Compound & Space group & Functional & Ionization potential (IP) [eV] \\
\hline
BaMgAsH(001) surface & P4/nmm & ML-r2SCAN meta-GGA & 2.9 \\
Ca6Mg4Si5B10O35(021) surface & P2 & ML-r2SCAN meta-GGA & 6.1 \\